These calculated values have been blurred a little, so none is exact

| formula | space group | system | theory | remark | result |
|---|---|---|---|---|---|
| monoclinic ordered Hf0.5Zr0.5O2 | Pc, monoclinic | aluminum atom occupying a hafnium lattice site paired with a tantalum atom occupying a hafnium lattice site, an ordered alloy | approximate HSE | - | (−1/−2) defect level above the top of the valence band 5.37 eV |
| zincblende GaAs | F-43m, cubic | arsenic-on-gallium antisite paired with a tin atom occupying a gallium lattice site | approximate HSE | - | pair binding energy (energy released on pairing) for As_Ga[+2] + Sn_Ga[+1] → (As_Ga–Sn_Ga)[+3] -0.72 eV |
| ferroelectric orthorhombic HfO2 | - | carbon atom occupying an oxygen lattice site paired with a magnesium atom occupying a hafnium lattice site | approximate HSE | - | pair binding energy (energy released on pairing) for Fermi energy at mid-gap 2.67 eV |
| zinc-blende AlAs | F-43m | C on As's site next to Si on Al's site | approximate HSE | - | pair binding energy (energy released on pairing) for neutral defects 2.18 eV |
| α-quartz SiO2 | - | aluminum atom occupying a silicon lattice site paired with interstitial fluorine | approximate HSE | Al_Si–F_i can rearrange into a lower defect; F_i can rearrange into a lower defect | pair binding energy (energy released on pairing) for Al_Si[−1] + F_i[0] → (Al_Si–F_i)[−1] 0.51 eV |
| diamond cubic Si | - | substitutional tin paired with substitutional zinc | approximate HSE | - | pair binding energy (energy released on pairing) for Sn_Si[0] + Zn_Si[−1] → (Sn_Si–Zn_Si)[−1] 0.38 eV |
| Al2O3 | R-3c | S migration by the vacancy mechanism, corundum, on O's site, paired with a vacancy of O, charge +2 | approximate HSE | - | barrier to long-range migration in three dimensions 2.08 eV |
| CuAu-I ordered In0.5Ga0.5As | P-4m2, tetragonal | zinc atom occupying a gallium lattice site paired with an arsenic vacancy defect, an ordered alloy | approximate HSE | - | pair binding energy (energy released on pairing) for Fermi energy at mid-gap 0.59 eV |
| rhombohedral perovskite AlLaO3 | - | calcium atom occupying a lanthanum lattice site paired with a strontium atom occupying a lanthanum lattice site | approximate HSE | - | (−1/−2) defect level above the top of the valence band 0.46 eV |
| monoclinic Ga2O3 | - | fluorine atom occupying an oxygen lattice site paired with a zinc atom occupying a gallium lattice site | approximate HSE | - | (+1/0) defect level above the top of the valence band 0.25 eV |
| 4H-SiC | - | interstitial hydrogen paired with interstitial hydrogen | approximate HSE | - | pair binding energy (energy released on pairing) for H_i[+1] + H_i[+1] → (H_i–H_i)[+2] 0.6 eV |
| bcc Nb | - | F_i diffusion | approximate r²SCAN | - | barrier to long-range migration in three dimensions 0.66 eV |